Surrogate-model predictions for real and hypothetical materials

| crystal | symmetry | method | birefringence |
|---|---|---|---|
| K3CsTh2O6 | C2/c | ML-DFT-r2SCAN | 0.116 |
| orthorhombic ordered LiNdZr0.5Ti1.5O6 | Pmc21, orthorhombic | ML-DFT-HSE06 | 0.077 |
| CrAs2ClO6 | I-42d | ML-DFT-HSE06 | 0.080 |
| hexagonal NaMgAsO4 | P6322, hexagonal | ML-DFT-r2SCAN | 0.025 |
| orthorhombic Y3GaO6 | Cmc21, orthorhombic | ML-HSE06, on the structure from r2SCAN+U, of the electrons alone, at long wavelengths | 0.034 |
| triclinic Ca2La2MgHf3O12 | P1, triclinic | ML-DFT-r2SCAN | 0.024 |
| triclinic ordered Al0.6In0.4SiAgS4 | P1, triclinic | ML-r2SCAN, of the electrons alone, at long wavelengths | 0.057 |
| rhombohedral Ba3Y4O9 | R32, rhombohedral | ML-DFT-r2SCAN | 0.031 |
| trigonal BiSF | P3m1, trigonal | ML-r2SCAN and r2SCAN+rVV10 | 0.481 |
| monoclinic Ca4GaBiAs4O18 | Cm, monoclinic | ML-r2SCAN+U and HSE06 | 0.066 |
| MgGdGaO4 | Imma | ML-DFT-r2SCAN | 0.043 |
| orthorhombic La2FeAsO7 | Pmm2, orthorhombic | ML-r2SCAN+U and HSE06 | 0.048 |
| trigonal Y6C2SeO12 | P3, trigonal | ML-DFT-HSE06 | 0.069 |
| orthorhombic Eu3Al3Cu4Si3P9 | P212121, orthorhombic | ML-DFT-HSE06 | 0.049 |
| orthorhombic Ag3VSe2S2 | Cmm2, orthorhombic | ML-r2SCAN and r2SCAN+rVV10 | 0.039 |
| tetragonal Sr12Al14S33 | I-4, tetragonal | ML-PBE0, of the electrons alone, at long wavelengths | 0.011 |
| Ga4SnSe2S2 | P-1 | ML-HSEsol, of the electrons alone, at long wavelengths | 0.174 |
| Si2B2O7 | P21/c | ML-HSE06, of the electrons alone, at long wavelengths | 0.038 |
| monoclinic Sr2MoO5 | C2, monoclinic | ML-DFT-HSE06 | 0.100 |
| monoclinic MoN2O6 | C2/c, monoclinic | ML-r2SCAN+U and HSE06 | 0.312 |
| monoclinic K6BSb3F18 | C2, monoclinic | ML-DFT-HSE06 | 0.038 |
| CrSn2YO6 | R3 | ML-r2SCAN+U and HSE06 | 0.057 |
| rhombohedral InSc(BO3)2 | R-3, rhombohedral | ML-DFT-r2SCAN | 0.098 |
| rhombohedral CdGa4As4Se | R3m, rhombohedral | ML-DFT-HSE06 | 0.060 |